Approximate values from a learned model for materials that may not exist

When HfPd2Rh4 (space group P6/mmm) is calculated with ML-HSE, the predicted band gap is 0.00 eV.

We ran ML-HSE on ordered In<sub>0.2</sub>Ga<sub>0.8</sub>As (space group No. 3) and found that its predicted band gap is 1.09 eV.